Estimated by a model fitted to DFT

Compound	Space group	System	Theory	Result
α-quartz SiO2	-	pair made of an I atom occupying an O lattice site and a C atom occupying an O lattice site (IO–CO)	estimated HSE	pairing energy (energy released on pairing) for C_O¹⁺ + I_O¹⁺ -> (C_O–I_O)²⁺ 1.01 eV
monoclinic HfO2	P2_1/c	pair made of a W atom occupying a Hf lattice site and a K atom occupying a Hf lattice site (WHf–KHf)	ML-predicted HSE	pairing energy (energy released on pairing) for K_Hf¹⁻ + W_Hf²⁺ -> (K_Hf–W_Hf)¹⁺ 0.83 eV
monoclinic ZrO2	-	pair made of an interstitial Ni atom and an interstitial K atom (Ni_i–K_i)	surrogate HSE	pairing energy (energy released on pairing) for Fermi level at the host's own trapped hole's level -0.44 eV